Estimates, from a fitted model

compound | ML-estimated heat conductivity [W/(m K)]
Al0.96In0.04P: 28.5
BiK9Te6 (I4/mcm): 0.66
H4SeC4O: 2.50
TlBr3: 0.433
BaMgO4Sn: 2.98
Gd4Se12Zr3 (P-1): 1.02
Ru0.96Sn0.04I2O: 1.87
GeBi2S4: 0.80